ML-r2SCAN+D4 predicts that trigonal Gd2CI2 (P-3m1) has an estimated band gap of 0.49 eV.